Values estimated by a neural network

ML-DFT (r2SCAN) run on Zn2Bi (I4/mmm) finished: spectral width of the hyperbolic regime = 0.000 eV
ML-DFT (r2SCAN) run on LaRhPdCa (I4̄m2, No. 119) finished: spectral width of the hyperbolic regime = 0.000 eV